Estimates, from a fitted model

ML-estimated volume per atom [Å³]
Sm6CoSe2 26.1
Ca2H8S3Br2O12 12.27
H2C4ISeNO2 15.83
Yb4Si7Rh8 15.71
VZn16 14.96
BaNa2Hg2O4 17.59
Zn4S5F7 15.79
K2Li14Pr3O14 11.24
Sr2HoSbO6 14.00
SbAs2N3SeCl10 26.9
Ca6SrZr(BO3)6 12.34
BiH2ClSe2 21.0
LaC2Rh3 14.08
Zn2H3IO3 14.71
LaPtSbO6 13.77
Cs2FeSi5H2N6O2 13.95
LiCuCFO3 10.19
NbRe2Mn9 (#36) 13.11
GaAu3Te2 24.4
K3Ta3H10W2O21 12.80
Tm5P3 22.9
Sr4Pr8Br7 33.7
Zr2Al6Co21 12.28
BaAsCO4 15.91